# Properties predicted by machine learning for possibly hypothetical materials (not simulated directly)

ML-DFT (r2SCAN) run on AgIn2LiS4 [I-4, No. 82] finished: rigidity modulus = 16 GPa
ML-DFT (r2SCAN) run on EuGa2In2 [I4/mmm] finished: rigidity modulus = 24 GPa
ML-DFT (r2SCAN) run on GaTi5Zn2 [I4/mmm, No. 139] finished: rigidity modulus = 63 GPa
ML-DFT (r2SCAN) run on CuNi6Zn [P4/mmm, No. 123] finished: rigidity modulus = 84 GPa
ML-r2SCAN+rVV10 run on BrI2K7O2 [I4/mmm, No. 139] finished: rigidity modulus = 11 GPa
ML-DFT (r2SCAN) run on Ag6CrF12 [P-1] finished: rigidity modulus = 11 GPa
ML-DFT (r2SCAN) run on MgHg3As16 [Cmmm] finished: rigidity modulus = 16 GPa
ML-DFT (r2SCAN) run on Pr2SiO4(ZrN2) [P21] finished: rigidity modulus = 81 GPa